# Surrogate-model predictions for real and hypothetical materials (not simulated directly)

crystal & space group & system & functional & remark & result \\
\hline
Ba2GaGeN & P21/m, No. 11 & antisite N on the Ge sublattice, in the growth that favours it most & ML-r2SCAN+rVV10 with HSE06 band edges & further charges may be stable & formation energy with the Fermi level at midgap 1.71 eV \\
Bi2Ti2O7 & C2/m, No. 12 & Ta replacing Ti, in the growth that favours it most & ML-r2SCAN with HSE06 band edges & further charges may be stable & formation energy with the Fermi level at midgap 0.18 eV \\
LiGeO2 & Pccn, No. 56 & interstitial Li, in the growth that favours it most & ML-r2SCAN with HSE06 band edges & further charges may be stable & formation energy with the Fermi level at midgap 0.78 eV \\
Co2Ge3Te3 & R-3 & O on Te's site, in the growth that favours it most & ML-r2SCAN with HSE06 band edges & further charges may be stable & formation energy with the Fermi level at midgap 2.54 eV \\
HfSe3 & P21/m, No. 11 & Sb replacing Se, in the growth that favours it most & ML-r2SCAN+rVV10 with HSE06 band edges & further charges may be stable & formation energy with the Fermi level at midgap 2.12 eV \\
Ga2Si2O7 & Fd-3m, No. 227 & C interstitial & an ML model of the study of a defect (r2SCAN, against HSE06's band edges) & further charges may be stable & formation energy of the defect with the Fermi level at mid-gap, under growth conditions that favour it 4.68 eV \\
CuCd2AlTe4 & I-42m, No. 121 & H interstitial & an ML model of the study of a defect (r2SCAN, against HSE06's band edges) & further charges may be stable & formation energy of the defect with the Fermi level at mid-gap, under growth conditions that favour it 1.84 eV \\
ordered Sr0.25Ca0.75O & Pm-3m, No. 221 & Sn interstitial & an ML model of the study of a defect (r2SCAN, against HSE06's band edges) & further charges may be stable & formation energy of the defect with the Fermi level at mid-gap, under growth conditions that favour it 6.32 eV \\
Na3Fe3Te2O12 garnet & - & I replacing Te, in the growth that favours it most & ML-r2SCAN with HSE06 band edges & further charges may be stable & formation energy with the Fermi level at midgap 0.32 eV \\
kesterite Ag2ZnSnS4 & - & Si replacing Zn, in the growth that favours it most & ML-r2SCAN with HSE06 band edges & further charges may be stable & formation energy with the Fermi level at midgap 1.01 eV \\
La7Y7Al2S24 & Pmmn, No. 59 & La-site vacancy, in the growth that favours it most & ML-r2SCAN with HSE06 band edges & further charges may be stable & formation energy with the Fermi level at midgap 1.73 eV \\
Ag2Au3Sc5O10 & Cmcm & Te on O's site & an ML model of the study of a defect (r2SCAN, against HSE06's band edges, with one trapped carrier's self-interaction removed) & further charges may be stable & formation energy of the defect with the Fermi level at mid-gap, under growth conditions that favour it 5.63 eV \\